Surrogate-model predictions

estimated r²SCAN+rVV10 gives the Pm-3m BaNbO3(110)/P-4m2 Si3Ge(110) [diamond structure (100)] interface (remark: this method failed a lab check: work of separation) a W_sep of 1.28 J/m².
estimated r²SCAN+rVV10 predicts that I4/mcm Zr2Ni(101) on P4/mmm BaNb4O6(001) has a W_sep of 2.56 J/m².
estimated r²SCAN+rVV10 gives the P-3m1 PdTe2(0001)/P6_3/m Nb3S4(11-20) interface a W_sep of 0.58 J/m².
estimated r²SCAN+rVV10 predicts that the Fm-3m GeTe(100)/Fm-3m Rb2Se(111) interface has a W_sep of 0.19 J/m².